Estimates for ideal, clean interfaces

[surrogate r2SCAN+rVV10] Y(0001) on a C(0001) (graphite structure) substrate (remark: this method failed its lab check): work of separation W_sep = 1 J m⁻²
[surrogate r2SCAN+rVV10] β-Co(111)/Ni3Si(100) interface: work of separation W_sep = 4.63 J m⁻²
[surrogate r2SCAN+rVV10] Sr3As4(010)/LiC(101) interface: work of separation W_sep = 0.5 J m⁻²
[surrogate r2SCAN+rVV10] Mn2Au(110)/Na(100) interface: work of separation W_sep = 1.05 J m⁻²